Surrogate-model predictions

HfZrO4 in Pc, Ca_Hf-O_i complex, an ordered alloy by ML-estimated HSE06 → binding energy when E_F lies at the host's own trapped hole's level 1.3 eV
HfSiO4 in I41/amd, Sn_Si-Fe_i pair by ML-predicted HSE06 → binding energy (positive if they attract) (Sn_Si(0) + Fe_i(+1) → Sn_Si–Fe_i(+1)) 0.32 eV